Machine-learning estimates, not calculations

The Mo-on-Si substitution with the P_Si substitutional defect as its nearest neighbour in sinoite (Si2N2O) was studied in ML-HSE06 (remark: shallow levels aren't counted), where its ε(+1/0) above the valence band maximum equals 3.85 eV.